Estimated by a model fitted to DFT

Compound	Method	Remark	Separation work [J m⁻²]
ScGe(001) [Cmcm]/PrN(100) [Fm-3m] stack	ML-r2SCAN+rVV10	this method failed a lab check: work of separation	1.21
NbIr<sub>3</sub>(110) [Pm-3m]/Sn(100) [I4<sub>1</sub>/amd] stack	ML-r2SCAN+rVV10	-	3.77
Ti<sub>5</sub>Si<sub>3</sub>(10-11) [P6<sub>3</sub>/mcm]/Ti<sub>2</sub>AlN(10-10) [P6<sub>3</sub>/mmc] stack	ML-r2SCAN+rVV10	-	2.33
YCuO<sub>2</sub>(11-22) [P6<sub>3</sub>/mmc]/ScNiBi(100) [F-43m] stack	ML-r2SCAN+rVV10	-	1.53